Provenance: each value below was estimated by a machine-learned model emulating the named method, and none was calculated or measured. Some random noise has been added.

In the case of the Zr_i defect bound to a single GaV defect in Si (elemental silicon) (remark: all defects neutral), the stepwise interstitial binding energy from ML-predicted HSE06 is 2.9 eV.
Within ML-predicted r2SCAN, the interface segregation energy (referenced to the dopant inside the semiconductor, negative if the best interface site attracts it) for Sb on a host lattice site at the interface between Pt and SiGe(110) (remark: an idealized interface) comes to -1.3 eV.
For a Ti interstitial defect neighboring a Cl interstitial defect in tungstenite (WS2) (P63/mmc, hexagonal), the binding energy of the complex (> 0 is attractive) for neutral defects at the ML-predicted HSE06 level of theory is 1.46 eV.
For Te substituting for Ge at the interface between Ti and Ge(110) (remark: an idealized interface), the bulk-to-interface segregation energy expected from ML-predicted r2SCAN is about -2.3 eV.
